Formula & Symmetry & Method & Result \\
\hline
Al$_{6}$MgSc & Pmm2 & ML-r2SCAN & solar absorptance of an opaque sample 26.5 % \\
Pt$_{3}$Sn$_{4}$Cu$_{10}$Sc$_{12}$Th$_{3}$ & P3m1 & ML-r2SCAN & interband part of Im ε(ω) at a photon energy of 1 eV 36.0 \\
ZrRu3Al2 & P4/mmm & ML-r2SCAN & 66 component of the elastic stiffness tensor in Voigt notation 103.6 GPa \\
Y2BiTe & R-3m & ML-r2SCAN & E$_{coh}$ per atom 4.58 eV per atom \\
Ag$_{8}$NbScSe$_{2}$S$_{6}$ & P$\bar{1}$ & ML-r2SCAN & v$_{t}$ 1.42 km/s \\
Ba4SrCa4Cu4 & C2/m & ML-r2SCAN & average sound velocity 1.64 km/s \\
Al4ZnHgTe8 & Pmn21 & ML-r2SCAN+rVV10 and r2SCAN & energy harvesting figure of merit in the optimum orientation 0.14 GPa \\
CaMgGePd$_{5}$Rh$_{2}$ & P6$_{3}$/mmc & ML-r2SCAN & ρλ along the most favorable axis 13.5 ×10⁻¹⁶ Ω m² \\